Crystal, Symmetry, Case, Theory, Remark, Result
olivine-type Ca2SiSe4, -, "point defect Ca_i, optimal growth conditions for forming the defect", ML-r2SCAN+rVV10 with HSE06 band edges, further charges may be stable, formation energy for E_F in the middle of the band gap 2.41 eV
CuGaW2O8, C2/c, "Ga on Cu's site, in the growth that favours it most", ML-r2SCAN with HSE06 band edges, further charges may be stable, formation energy for E_F in the middle of the band gap 1.20 eV
Be2 O3 Zn1, P213, "point defect O_Zn, optimal growth conditions for forming the defect", ML-r2SCAN with HSE06 band edges, further charges may be stable, formation energy for E_F in the middle of the band gap 4.64 eV
As2 Ge1 Mg1, P212121, "point defect Sn_Ge, optimal growth conditions for forming the defect", ML-r2SCAN+rVV10 with HSE06 band edges, further charges may be stable, formation energy for E_F in the middle of the band gap 0.07 eV
SiP4Se8, F-43m, "P vacancy, in the growth that favours it most", ML-r2SCAN+rVV10 with HSE06 band edges, further charges may be stable, formation energy for E_F in the middle of the band gap 0.78 eV
K2PaMoO6, I4/mmm, "Si on K's site, in the growth that favours it most", ML-r2SCAN with HSE06 band edges, further charges may be stable, formation energy for E_F in the middle of the band gap 2.63 eV
Ge1 S3 Zn2, Cc, "point defect V_Zn, optimal growth conditions for forming the defect", ML-r2SCAN+rVV10 with HSE06 band edges, further charges may be stable, formation energy for E_F in the middle of the band gap 0.36 eV
Al1 Cu1 S4 Sn1, I-4, point defect H_i, "an ML model of the study of a defect (r2SCAN, against HSE06's band edges, with one trapped carrier's self-interaction removed)", further charges may be stable, defect formation energy at mid-gap under the most favorable growth conditions 1.33 eV
Ag1 Li2 O10 Sb1 Ta2 Zn1, P-1, "point defect V_O, optimal growth conditions for forming the defect", ML-r2SCAN with HSE06 band edges, further charges may be stable, formation energy for E_F in the middle of the band gap 2.71 eV
C18H16N4O, C2/c, "point defect F_N, optimal growth conditions for forming the defect", ML-r2SCAN with HSE06 band edges, further charges may be stable, formation energy for E_F in the middle of the band gap 1.74 eV
O8 P2 Sr3, R-3m, "point defect F_O, optimal growth conditions for forming the defect", ML-r2SCAN with HSE06 band edges, further charges may be stable, formation energy for E_F in the middle of the band gap 1.29 eV
Ba2 Ge1 O4, Pbam, point defect Sb_Ge, "an ML model of the study of a defect (r2SCAN, against HSE06's band edges)", further charges may be stable, defect formation energy at mid-gap under the most favorable growth conditions -0.56 eV
Cu2MgIn2S5, C222, "S on In's site, in the growth that favours it most", ML-r2SCAN+rVV10 with HSE06 band edges, further charges may be stable, formation energy for E_F in the middle of the band gap 2.14 eV
CdBeTe2, I-42d, "P on Te's site, in the growth that favours it most", ML-r2SCAN+rVV10 with HSE06 band edges, further charges may be stable, formation energy for E_F in the middle of the band gap 0.13 eV
Ga7AlO12, P-1, "Si on Ga's site, in the growth that favours it most", ML-r2SCAN with HSE06 band edges, further charges may be stable, formation energy for E_F in the middle of the band gap -0.93 eV
Pt1 Sb1 Sc1, F-43m, "point defect C_Sb, optimal growth conditions for forming the defect", ML-r2SCAN with HSE06 band edges, further charges may be stable, formation energy for E_F in the middle of the band gap 4.47 eV
Bi14 Mo5 O36, C2, "point defect N_O, optimal growth conditions for forming the defect", ML-r2SCAN with HSE06 band edges, further charges may be stable, formation energy for E_F in the middle of the band gap 2.57 eV
ordered In0.75Al0.25As, P-43m, "point defect In_Al, optimal growth conditions for forming the defect", ML-r2SCAN+rVV10 with HSE06 band edges, further charges may be stable, formation energy for E_F in the middle of the band gap -0.06 eV
Cd1 Ga1 S1 Sb1, R3m, "point defect H_S, optimal growth conditions for forming the defect", ML-r2SCAN+rVV10 with HSE06 band edges, further charges may be stable, formation energy for E_F in the middle of the band gap 1.53 eV
Fe1 P2, P-6m2, "point defect P_Fe, optimal growth conditions for forming the defect", ML-r2SCAN+rVV10 with HSE06 band edges, further charges may be stable, formation energy for E_F in the middle of the band gap 1.97 eV
Ge4SiSe6, Cc, In on Si's site, "an ML model of the study of a defect (r2SCAN+rVV10, against HSE06's band edges)", further charges may be stable, defect formation energy at mid-gap under the most favorable growth conditions 0.12 eV
O4 Si1 Zn2, I-42d, point defect Cu_Si, "an ML model of the study of a defect (r2SCAN, against HSE06's band edges)", further charges may be stable, defect formation energy at mid-gap under the most favorable growth conditions 3.35 eV
Pb1 Te1, Fm-3m, "point defect I_Te, optimal growth conditions for forming the defect", ML-r2SCAN+rVV10 with HSE06 band edges, further charges may be stable, formation energy for E_F in the middle of the band gap 0.03 eV
Al1 Li1 Mg1 Se3, Cm, point defect H_i, "an ML model of the study of a defect (r2SCAN, against HSE06's band edges)", further charges may be stable, defect formation energy at mid-gap under the most favorable growth conditions 1.68 eV